Crystal  Method  Remark  Conduction band step from the first layer to the second layer [eV]
ZnxMg1−xSe (x = 0.75)/Ge1−xSnx (x = 0.125) on AlP0.75Sb0.25(001)  ML-HSE06+SOC  this method failed a lab check  -0.25